# Values estimated by a neural network for known or invented materials (not simulated directly)

Compound, Theory, Estimated E_g(first layer) [eV]
"interface of Cd₀.₆₂₅Zn₀.₃₇₅Se with InP₀.₆₈₇₅As₀.₃₁₂₅, strained to GaSb (110)", ML-HSE06 with spin–orbit coupling, 1.36
MgTe/AlAs0.25Sb0.75 on InAs(001), ML-HSE06 with spin–orbit coupling, 2.74
"interface of Al₀.₅Ga₀.₅As₀.₁₂₅P₀.₈₇₅ with GaAs, strained to Ge (110)", ML-HSE06 with spin–orbit coupling, 1.92
"interface of In₀.₇₅Al₀.₂₅As₀.₆₂₅P₀.₃₇₅ with Al₀.₇₅In₀.₂₅As, strained to InP (001)", ML-HSE06 with spin–orbit coupling, 1.25
"interface of In₀.₅₆₂₅Ga₀.₄₃₇₅As₀.₃₁₂₅P₀.₆₈₇₅ with In₀.₅Al₀.₅As₀.₅P₀.₅, strained to In₀.₅Ga₀.₅As (001)", ML-HSE06 with spin–orbit coupling, 1.17
"interface of Al₀.₉₃₇₅In₀.₀₆₂₅As with AlP, strained to GaAs (110)", ML-HSE06 with spin–orbit coupling, 1.90
"interface of AlAs with Al₀.₁₈₇₅In₀.₈₁₂₅P, strained to GaP (001)", ML-HSE06 with spin–orbit coupling, 1.61
"interface of Cd₀.₆₈₇₅Zn₀.₃₁₂₅Se with GaSb₀.₇₅As₀.₂₅, strained to InP (001)", ML-HSE06 with spin–orbit coupling, 1.55
Si0.78125Ge0.21875/Ge on Si0.5Ge0.5(001), ML-HSE06 with spin–orbit coupling, 0.86
"interface of Ga₀.₈₇₅Al₀.₁₂₅P with Al₀.₈₇₅In₀.₁₂₅As, strained to GaAs₀.₄₃₇₅P₀.₅₆₂₅ (001)", ML-HSE06 with spin–orbit coupling, 1.99
Zn0.375Cd0.625Se/Al0.3125Ga0.6875P0.125Sb0.875 on In0.625Al0.375As(001), ML-HSE06 with spin–orbit coupling, 1.60
"interface of Ga₀.₅₆₂₅In₀.₄₃₇₅As with Al₀.₇₅In₀.₂₅As, strained to In₀.₃₇₅Al₀.₆₂₅As (001)", ML-HSE06 with spin–orbit coupling, 0.71
AlAs0.75P0.25/Hg0.5Zn0.5S on GaAs(001), ML-HSE06 with spin–orbit coupling, 1.97
InSb/In0.8125Al0.1875Sb on Cd0.625Zn0.375S(110), ML-HSE06 with spin–orbit coupling, 0.077
"interface of Ga₀.₈₇₅Al₀.₁₂₅Sb with GaSb, strained to InP (001)", ML-HSE06 with spin–orbit coupling, 0.74
"interface of Ga₀.₆₈₇₅Al₀.₃₁₂₅Sb with Al₀.₈₇₅In₀.₁₂₅As, strained to GaSb (001)", ML-HSE06 with spin–orbit coupling, 0.97
"interface of In₀.₅Al₀.₀₆₂₅Ga₀.₄₃₇₅As with In₀.₀₆₂₅Al₀.₅₆₂₅Ga₀.₃₇₅As₀.₄₃₇₅Sb₀.₅₆₂₅, strained to InP (110)", ML-HSE06 with spin–orbit coupling, 0.74
"interface of Ge₀.₂₁₈₇₅Si₀.₇₈₁₂₅ with Ge, strained to Si₀.₆₂₅Ge₀.₃₇₅ (110)", ML-HSE06 with spin–orbit coupling, 1.03
"interface of Ga₀.₁₂₅Al₀.₈₇₅As with In₀.₀₆₂₅Al₀.₄₃₇₅Ga₀.₅As, strained to In₀.₀₆₂₅Ga₀.₉₃₇₅P (001)", ML-HSE06 with spin–orbit coupling, 1.65
"interface of In₀.₆₂₅Ga₀.₃₇₅As₀.₈₇₅P₀.₁₂₅ with Zn₀.₉₃₇₅Hg₀.₀₆₂₅Se, strained to In₀.₅₆₂₅Ga₀.₄₃₇₅As (001)", ML-HSE06 with spin–orbit coupling, 0.64
"interface of Zn₀.₇₅Hg₀.₂₅Se with In₀.₁₈₇₅Al₀.₃₇₅Ga₀.₄₃₇₅P, strained to GaAs (001)", ML-HSE06 with spin–orbit coupling, 1.45
Al0.5Ga0.5As/GaP on GaAs(001), ML-HSE06 with spin–orbit coupling, 1.96
"interface of InP₀.₅₆₂₅As₀.₄₃₇₅ with MgTe, strained to InP (001)", ML-HSE06 with spin–orbit coupling, 0.89
"interface of Ga₀.₉₃₇₅In₀.₀₆₂₅P with GaP₀.₄₃₇₅As₀.₅₆₂₅, strained to AlAs₀.₂₅P₀.₇₅ (001)", ML-HSE06 with spin–orbit coupling, 2.06
"interface of Ga₀.₅In₀.₅As with GaP₀.₂₅As₀.₇₅, strained to In₀.₂₅Ga₀.₇₅As (001)", ML-HSE06 with spin–orbit coupling, 0.73
"interface of In₀.₅₆₂₅Al₀.₄₃₇₅As₀.₆₈₇₅P₀.₃₁₂₅ with In₀.₁₈₇₅Al₀.₈₁₂₅As₀.₂₅Sb₀.₇₅, strained to InP (110)", ML-HSE06 with spin–orbit coupling, 1.48
"interface of Ga₀.₉₃₇₅In₀.₀₆₂₅As with GaP, strained to GaAs (001)", ML-HSE06 with spin–orbit coupling, 1.19
Al0.5625Ga0.4375P/Al0.6875Ga0.3125As0.4375P0.5625 on GaAs0.1875P0.8125(001), ML-HSE06 with spin–orbit coupling, 2.20
"interface of In₀.₂₅Ga₀.₇₅As₀.₆₈₇₅Sb₀.₃₁₂₅ with CdS, strained to InP (001)", ML-HSE06 with spin–orbit coupling, 0.536
ZnS0.125Se0.875/Hg0.1875Zn0.8125S0.5Se0.5 on GaAs(110), ML-HSE06 with spin–orbit coupling, 2.34
"interface of In₀.₄₃₇₅Al₀.₃₇₅Ga₀.₁₈₇₅As with In₀.₂₅Al₀.₇₅As₀.₂₅Sb₀.₇₅, strained to InAs (110)", ML-HSE06 with spin–orbit coupling, 0.61
"interface of Ge₀.₁₈₇₅Si₀.₈₁₂₅ with Al₀.₈₇₅In₀.₁₂₅P, strained to Al₀.₉₃₇₅Ga₀.₀₆₂₅As₀.₃₁₂₅P₀.₆₈₇₅ (001)", ML-HSE06 with spin–orbit coupling, 1.10